Estimates for ideal, clean interfaces

formula	method	remark	ideal work of separation [J/m2]
orthorhombic NiSi(001)/tetragonal Ti2N(110) junction	ML-r2SCAN+rVV10	-	4.14
C2/c Ta6S(001) on P-31m SrSb2O6(10-11)	ML-r2SCAN+rVV10	this method failed a lab check: work of separation	4.2
tetragonal ZnP2(001)/cubic LiCl(100) junction	ML-r2SCAN+rVV10	-	0.33
cubic SrMg(110)/α-Ti2Se(100) junction	ML-r2SCAN+rVV10	-	1.72